# Machine-learning estimates for known or invented materials

With ML-r2SCAN+rVV10, we obtain for monoclinic AsCuNa₂S₄ (space group Pc, No. 7) a hole effective mass of 2.39 mₑ.

Calculations on triclinic Al₂GaI₅S (space group P1̄, No. 2) with ML-r2SCAN yield a hole effective mass of 2.56 mₑ.

With ML-r2SCAN, we obtain for monoclinic Ac₄Be₃Cu₂HfO₁₂ (space group C2, No. 5) a hole effective mass of 3.6 mₑ.

Calculations on monoclinic C₇H₈ClN₃O₄ (space group Cc, No. 9) with ML-r2SCAN+rVV10 yield a hole effective mass of 10.0 mₑ.